Estimates, from a fitted model

Columns: ML-estimated volume modulus [GPa]; ML-estimated atomic volume Ω [Å³ per atom]
Mg0.45Fe0.55O 150 9.95
B1 Ge1 Ni1 180 10.94
NdMn0.72Ga0.28O3 170 11.87
lanthanum monoxide (LaO) 130 17.13
Ti3Si0.39Ge0.61C2 170 12.16
GdO2 160 13.23
As0.68Sb0.32 47 24.2
Ir0.17Ru0.83 320 13.65
Ca2 Mn3 Te8 34 28.6
O10 Pb2 W3 100 13.79
Br1 Ca2 Fe1 O6 (P21/c, no. 14) 100 13.00
Al1 Ge3 Na1 O8 (P-1, no. 2) 73 12.71
K2 Ni1 O6 Si2 67 14.25
Ba1 Co1 Si1 28 25.3
Ti0.7Ge0.3O2 210 10.39
Ta1 Y2 62 27.0
Au4 Cs1 S8 Sm1 36 24.3
O7 Ti1 V2 58 15.24
Er1 Li3 O3 100 10.31
nickel bromate (Ni(BrO3)2) 32 13.97
Fe1 Mg1 O4 Si1 140 10.40
C2 Na2 Ni1 O6 (R-3, no. 148) 70 10.58
Sr2.85Ca0.15N 22 36.9
rhodium monoboride (RhB) 260 9.87
Ag3 Ga4 Mn3 O15 Ta2 140 12.29
RbYbCl4 20 29.8
Be1 Cr2 S4 (Fd-3m, no. 227) 100 16.33
Au0.3Pt0.7Te2 60 25.2
AlN0.99Pd0.01 210 10.37
Re3Ge6.84Ga0.16 180 15.48
C4 N4 Re1 23 18.24
O7 Pt2 Rh2 240 10.75